Neural-network predictions for known or invented materials (not first-principles results).

When amorphous Ge20S47Se33 is calculated with an ML model of a learned potential, the ρ is 2.97 g/cm³.
When a-Se₃₈As₂₇Sb₁₉Te₁₆ is calculated with an ML model of a learned potential, the ρ is 4.97 g/cm³.
We ran an ML model of a learned potential on a-Te₅₇Se₁₈As₁₆Sb₉ and found that its ρ is 5.47 g/cm³.
When a-Te₇₄As₁₆Sb₁₀ is calculated with an ML model of a learned potential, the ρ is 5.81 g/cm³.
When a-Se₇₂Ge₂₄Te₄ is calculated with an ML model of a learned potential, the ρ is 3.99 g/cm³.
When amorphous La52Si35Y13 oxide is calculated with an ML model of a learned potential, the ρ is 5.02 g/cm³.
We ran an ML model of a learned potential on amorphous Ge48Sb6Te46 and found that its ρ is 5.45 g/cm³.
We ran an ML model of a learned potential on amorphous Al61Ta31La8 oxide and found that its ρ is 5.18 g/cm³.